# A fitted model's guesses for possibly hypothetical materials (not first-principles results)

1. amorphous In78Co22 oxide: ML-r2SCAN meta-GGA (remark: a learned potential made the glass) static dielectric constant 16.1
2. amorphous (Al2O3)0.465(SiO2)0.283(Y2O3)0.11(TiO2)0.142: ML-r2SCAN meta-GGA (remark: a learned potential made the glass) static dielectric constant 9.8